| Compound | Space group | System | Theory | Remark | Result |
|---|---|---|---|---|---|
| junction between β-Al₁.₂₅In₀.₂₅Ga₀.₅O₃ and β-(Al₀.₇₅In₀.₂₅)₂O₃, pseudomorphic on β-Al₁.₅Ga₀.₅O₃(001) | - | - | an ML model of a dielectric-dependent hybrid + SOC | this method failed a lab check | conduction band offset Ec(second layer) − Ec(first layer) 0.10 eV |
| amorphous Cu69Si25B6 oxynitride with 50% N | - | - | ML-r2SCAN with HSE06's shift | a learned potential made the glass; this method failed a lab check | estimated optical gap E_opt from Tauc extrapolation 2.97 eV |
| YBiMoO₆ | P6₃mc, hexagonal | - | ML-r2SCANh | - | electronic part of the relative permittivity (εel) 4.64 |
| Ca5CeTi2C3N11 | P212121 | - | ML-HSE | - | estimated bandgap energy 2.33 eV |
| Ni₅Nb₃O₁₂ | R3c, rhombohedral | neutral oxygen vacancy defect (Vac_O), O-rich limit | ML-r²SCAN | - | energy of formation 3.94 eV |
| Dy₀.₇Zr₀.₃O₁.₄₁N₀.₁₆ on a GaN substrate | - | - | ML-r2SCAN with hybrid band edges | a learned potential made the glass; this method failed a lab check; 4f levels left out | conduction band offset Ec(insulator) − Ec(semiconductor) 1.37 eV |
| strontium diphosphate (Sr₂P₂O₇) | C2/m, monoclinic | oxygen vacancy defect (Vac_O) | ML-DD-RSH-CAM | further charges may be stable | E(1+/0) - E_VBM 4.58 eV |
| LiBTeO₅ | P2₁/c, monoclinic | - | ML-DD-RSH-CAM with spin-orbit coupling | - | estimated bandgap energy 6.16 eV |
| Cu3InSe4 | I-42m | - | ML-HSE | - | estimated bandgap energy 0.00 eV |
| Rh₄Zn₃Sn | Im3̄m, cubic | - | ML-r²SCAN | - | incompressibility 196 GPa |
| HfO₂/Pt₃Mo interface | - | - | ML-r²SCAN | a learned potential made the glass | unrelaxed interfacial separation energy per unit area 2.00 J/m² |
| C₅H₅O₂N₃ | P2₁/m, monoclinic | - | ML-r²SCAN | - | ΔHf -0.24 eV per atom |
| trigonal SnSe₂ (0001)/hexagonal Ru (0001) | - | - | ML-r2SCAN+rVV10 | this method failed a lab check | work of separation (WoS) 2.60 J/m² |
| Zr3NbC2N2 | R-3m | - | ML-HSE | - | estimated bandgap energy 0.00 eV |
| KAgNpS₃ | Cmcm, orthorhombic | - | ML-DD-RSH-CAM with spin-orbit coupling | - | estimated bandgap energy 2.54 eV |
| junction between β-Ga₂O₃ and β-(Al₀.₃₇₅Sc₀.₆₂₅)₂O₃, pseudomorphic on β-Ga₂O₃(010) | - | - | an ML model of a dielectric-dependent hybrid + SOC | this method failed a lab check | valence band offset Ev(first layer) − Ev(second layer) -0.07 eV |
| Gd₃Y₁₃O₂₄ | C2, monoclinic | - | ML-r2SCAN and HSE06 | - | electronic part of the relative permittivity (εel) 3.59 |
| SrLa₂GeN₄ | Cmcm, orthorhombic | lithium atom occupying a strontium lattice site (Li_Sr) | ML-HSE | further charges may be stable | acceptor ionization energy (0/1−) 0.24 eV |
| cadmium hafnate (CdHfO₃) | Pm3̄m, cubic | (210) face | ML-r²SCAN | - | valence band maximum below the vacuum level 5.98 eV |
| junction between SrGeO₃ and PbZr₀.₇₅Sn₀.₂₅O₃, pseudomorphic on LaYO₃(001) | - | - | an ML model of a dielectric-dependent hybrid + SOC | this method failed a lab check | conduction band offset Ec(second layer) − Ec(first layer) 1.97 eV |
| ZrAu₄Cd₃ | P4/mmm, tetragonal | - | ML-r²SCAN | - | modulus of rigidity (G) 24.7 GPa |
| PdRu | Pm-3m | - | ML-r²SCAN | - | average linear thermal expansivity at room temperature 10.5 10⁻⁶/K |
| film of In (101) on rutile-structured GeO₂ (110) | - | - | ML-r2SCAN+rVV10 with HSE06 band edges | - | n-type barrier height 0.42 eV |
| interface between YCu₅ and InAlAs₂ (001) | - | - | ML-r2SCAN with HSE06 band edges | this method failed a lab check | n-type barrier height 0.29 eV |